Surrogate-model predictions

Within estimated r²SCAN+rVV10, Nowotny–Juza lithium zinc nitride (100) covered by cubic iron rhodium (100) (remark: this method failed a lab check: work of separation) is found to have a work of separation of 2.93 J/m^2.
body-centered cubic sodium (110) covered by orthorhombic Ru₂Si (010) was studied in estimated r²SCAN+rVV10, where its work of separation equals 1.53 J/m^2.
P63/mmc Ti(0001) on P42/mmc PtS(101) was studied in estimated r²SCAN+rVV10 (remark: this method failed a lab check: work of separation), where its work of separation equals 3.96 J/m^2.
trigonal magnesium antimonide (0001) covered by hexagonal NbAu₂ (10-10) was studied in estimated r²SCAN+rVV10 (remark: this method failed a lab check: work of separation), where its work of separation equals 2.38 J/m^2.